crystal  functional  remark  formation energy [eV/atom]
amorphous Ge84Co16 oxide  ML-r²SCAN+rVV10  a learned potential made the glass  -1.73